According to ML-r2SCAN, quasi-harmonic to first order, La$_3$InN (space group Pm$\bar{3}$m) has a r²SCAN orientation-averaged coefficient of linear thermal expansion at 300 K of 8.5 10⁻⁶/K.

According to ML-r2SCAN, Zn$_4$GaAg$_2$Pd (space group Pmmm) has a plasma energy ħω_p of 7.49 eV.

According to ML-r2SCAN+rVV10, Tl$_2$Ag$_2$PaSe$_4$ (space group C2/m) has a formation energy per atom of -0.78 eV/atom.

According to ML-r2SCAN+rVV10, a-Zn$_{0.87}$Al$_{0.13}$O$_x$ (remark: a learned potential made the glass) has an E of 91 GPa.

According to ML-HSE06+SOC, gallium arsenide/Si$_{0.78125}$Ge$_{0.21875}$ on GaAs(001) (remark: this method failed a lab check) has a barrier height for electrons going from the first layer to the second layer of -0.47 eV.

At the ML-r2SCAN+rVV10 level, ML bismuth selenide contacted by cadmium(10$\bar{1}$0) shows a work of separation without relaxation of 0.45 J m⁻².

According to ML-r2SCAN, Zr$_{0.52}$Co$_{0.31}$B$_{0.17}$ metallic glass (remark: a learned potential made the glass) has a gravimetric density of 7.01 g/cm^3.

At the ML-r2SCAN with HSE06's shift level, a-Al$_{0.49}$Si$_{0.22}$La$_{0.21}$Zr$_{0.08}$O$_x$ (remark: a learned potential made the glass; this method failed a lab check) shows a predicted band gap energy by the Tauc method of 6.03 eV.

At the ML-r2SCAN+rVV10 level, a-B$_{0.78}$Na$_{0.13}$Al$_{0.09}$O$_x$ (remark: a learned potential made the glass) shows an energy of formation from the elements of -2.60 eV/atom.

At the ML-r2SCAN level, Y$_2$WRu$_5$B$_2$ (201) (space group P4/mbm) shows an E$_{ads}$ of OOH (r2SCAN) of 1.62 eV.

At the ML-r2SCAN+rVV10 with HSE06 band edges level, rubidium bromide (100)/scandium nitride (100) shows a barrier height for holes going from the film to the substrate of -3.07 eV.

According to ML-r2SCAN+U, KMoO4 (space group Pbcn) has an effective mass of a hole (m*$_h$) of 12.5 m₀.

According to ML-r2SCAN+rVV10, Sr$_4$PtBO$_3$N (space group Imm2) has a shear modulus μ of 51 GPa.

At the ML-r2SCAN+rVV10 with HSE06 band edges level, RuAl(110) on Nb2O5(111) (B-type pentoxide structure) shows an n-SBH of 0.55 eV.

According to ML-r2SCAN+rVV10, ML gallium(II) sulfide contacted by molybdenum disilicide (110) has a work of separation without relaxation of 0.58 J m⁻².

According to ML-r2SCAN+rVV10 with HSE06 band edges, H in an interstitial position in ReI$_3$ (rhenium(III) iodide) (space group P2$_1$/m) (remark: further charges may be stable) has an ε(-/0) − E$_v$ of 1.01 eV.

At the ML-r2SCAN+rVV10 level, monolayer BiOCl on W(110) shows a work of separation without relaxation of 0.63 J m⁻².

According to ML-r2SCAN+rVV10, AgPb$_2$PaS$_5$ (space group Cmc2$_1$) has a CBM effective mass of 11.0 m₀.

At the ML-r2SCAN+rVV10 level, Al and Ir on each other's sites in SrIrAl (space group P4/nmm) (charge: 0) shows a total energy change on exchanging the positions of two nearby atoms of 2.54 eV.

At the ML-HSE06+SOC level, In0.4375Al0.0625Ga0.5As/In0.5Al0.375Ga0.125As on InP(110) (remark: this method failed a lab check) shows a barrier height for holes going from the first layer to the second layer of 0.17 eV.

At the ML-HSE06 on a learned potential's paths level, O vacancy migration in Zn$_{13}$Ga$_2$O$_{16}$ (space group I4/mmm) (ion charge: -2, path: the easiest) shows a migration energy ΔE$_m$ of 1.31 eV.

According to ML-HSE06, a-Te$_{0.56}$As$_{0.26}$Si$_{0.18}$ (remark: a learned potential made the glass) has a predicted E$_g$ (without band tails) of 1.57 eV.

At the ML-r2SCAN level, NaTa$_5$Be$_4$ (space group P4/mmm) shows a bulk modulus B of 91 GPa.

At the ML-PBEsol level, Ti$_4$GaRh$_3$Pb$_2$Sb$_2$ (space group Cmm2) shows a predicted bandgap energy of 0.40 eV.

According to ML-r2SCAN+rVV10 with HSE06 band edges, cubic boron nitride (110)/magnesium tetraboride (101), coincidence cell 3 has a barrier height for holes going from the film to the substrate of -3.54 eV.

At the ML-r2SCAN+rVV10 with HSE06 band edges level, Ir(001) on LiF(110) (rock salt structure) shows an n-SBH of 6.36 eV.

At the ML model of a dielectric-dependent hybrid+SOC level, PbSn0.5Ti0.5O3/LaGa0.25Sc0.75O3 on CaZr0.75Ti0.25O3(001) (remark: this method failed a lab check) shows a barrier height for electrons going from the first layer to the second layer of 2.53 eV.

At the ML-r2SCAN level, the crystalline TaVN$_2$/a-HfO$_2$ interface (remark: a learned potential made the glass) shows an ideal work of separation with unrelaxed surfaces of 2.37 J m⁻².

At the ML-r2SCAN level, NbSb$_3$(PO$_4$)$_6$ (space group R3) shows a CBM effective mass of 1.85 m₀.

According to ML-r2SCAN+rVV10 with HSE06 band edges, gallium arsenide (110)/trigonal germanium dioxide (10$\bar{1}$0) has a barrier height for holes going from the film to the substrate of 3.32 eV.

According to ML-r2SCAN, a neutral P vacancy in W2Au3P5 (space group R-3m) (P-rich) has a defect formation energy of 2.21 eV.

At the ML-r2SCAN level, amorphous Si68Sr27P5 oxide (remark: a learned potential made the glass) shows a static relative permittivity ε$_r$ of 6.54.